Calculated results with some random noise added

[approximate HSE] AlN (aluminium nitride), V_N–H_i (remark: the atom fills the vacancy): pairing energy (isolated defects minus complex) for EF at midgap = 1.02 eV
[approximate HSE] GaN (gallium mononitride), Fe_Ga–Ge_Ga: donor level (+1/0) above Ev = 2.61 eV